Surrogate-model predictions

Q: What does surrogate HSE06 give for the nearest-neighbour configuration of one K atom in an interstitial position and a single Ge atom replacing In in crystalline InGaZnO4, with Ga and Zn ordered in rows?
A: The binding energy (positive if they attract) (Ge_In(+1) + K_i(+1) → Ge_In–K_i(+2)) is -0.25 eV.